Output of a DFT surrogate for known or invented materials (not calculations):

We ran ML-DFT-HSE06 on amorphous Si92Al8 oxynitride with 28% N (remark: a learned potential made the glass) and found that its predicted electronic gap counting tail states is 4.87 eV.